Rough figures, taken from calculations and perturbed at random.

When a Ru (10-15) GB with O segregated to interstice 2, C to the expanded substitutional site and S to the compressed substitutional site is treated with approximate r²SCAN, the segregation energy normalized by the number of defects is about -1.17 eV.
Based on approximate HSE, the E_bind (energy released on pairing) for neutral defects for the Ca_Ga–H_i pair in monoclinic Ga2O3 is estimated at 3.7 eV.
The approximate r²SCAN segregation energy at the most favorable site for Sb in the Ni matrix (T = 600 K) is about -0.76 eV.
For Ga on Al's site next to N on O's site in theta-Al2O3 (C2/m), approximate PBE0 gives the E_bind (energy released on pairing) for (Ga_Al-N_O)^0 formed from Ga_Al^0 + N_O^0 as about 0.3 eV.
The approximate HSE data give the impurity energy at the interface relative to the Si interior for Ge_Si at the GaP/Si(001) heterointerface (impurity sheet density 1.69×10¹⁴ cm⁻²) as -0.01 eV.
With exchange and correlation described by approximate r2SCAN (Ansatz, unrelaxed), the ΔSBH for electrons for the As-for-Si substitution in layer 4 of a-Ti0.62(Si,Ge)0.38/Si0.5Ge0.5 interface sample 1 (site 1, NN: 2 Ge + 2 Si) is -0.7 eV.
Our approximate r²SCAN estimate of the E_bind (energy released on pairing) for (Sn_Hf-H_i)^3- formed from Sn_Hf^2- + H_i^- for the Sn_Hf–H_i pair in m-HfO2 is -0.15 eV.
When a GaGeTe(0001) [R-3m]/Ta3N5(001) [Cmcm] junction is treated with approximate r2SCAN+rVV10, the W_sep is about 0.13 J/m².
The approximate HSE06 with spin–orbit coupling result for the conduction-band edge of the second layer above that of the first layer of the InP–In0.1875Al0.25Ga0.5625As0.6875Sb0.3125 heterointerface, pseudomorphic on InP(001) is 0.1 eV.
The approximate r2SCAN with HSE06 band edges value of the φ_Bp for a TiSi2/CdSe(10-10) Schottky contact (remark: this method failed a lab check: a barrier's change between two contacts on one III–V crystal; this method failed a lab check: a barrier's change between two nitrides or other such compounds on Si or Ge) is about 1.31 eV.
Based on approximate HSE, the migration energy (E_m) parallel to [0 0 1] for interstitial silver diffusion in rutile TiO2 (+2 charge state, unpaired electrons: 1) (remark: The test that the top is a first-order saddle didn't settle) is estimated at about 0.6 eV.
For a system consisting of the Ti_Ga–V_Ga pair in beta-Ga2O3, the approximate r²SCAN metastable double acceptor level (2−/−) above E_v is about 0.55 eV.
Applied to Mn migration by the interstitial mechanism in SiC (P63mc, 4H, charge +1) (remark: The lowest form's or the saddle's largest moves, in the smaller cell and then in HSE06, add up to over 0.8 Å, so HSE06's value is less sure; At the highest saddle the closed shell isn't the lowest electronic state; If the spin changes on the way, to 2 unpaired electrons, the barrier in r2SCAN in the smaller cell could be as low as 3.01 eV; If the spin changes on the way, to 4 unpaired electrons, the barrier in r2SCAN could be as low as 2.41 eV; If the spin changes on the way, to 4 unpaired electrons, the barrier in HSE06 could be as low as 2.28 eV), approximate r²SCAN gives the migration barrier ΔE_m in all three dimensions (upper limit) as 4.2 eV.
